At the ML-r²SCAN+U and HSE06 level, La3CrO6 [R-3] shows an optical anisotropy Δn of 0.04.
According to ML-r²SCAN, Cu3Ni4AgN4 [Pbcn] has a position of the reflectivity dip of 483 nm.
According to ML-r²SCAN, KHSeO4 [P21/c] has an electron Fröhlich parameter αe of 4.
According to ML-r²SCAN, TiIrVO6 [C2/m] has a saturation magnetization of 0.02 T.